At the ML-r2SCAN+rVV10 with HSE06 band edges level, R-3c IrF3(01-12) on R-3m Ba3P2O8(0001) shows a valence-band offset (IrF3 minus Ba3P2O8) of -0.9 eV. At the ML-r2SCAN+U level, Mg2Mn2PtO8 (001) in No. 32 (from the bulk band edges) shows an IP of 7.0 eV. According to ML-r2SCAN+rVV10, Ga3AlCl6 in Cmc21 (remark: without LO-TO splitting) has a top zone-centre optical mode of 470 cm-1. According to ML-r²SCAN, a film of Mo2B on SiGe(110) has an interface energy of 1.3 J m⁻².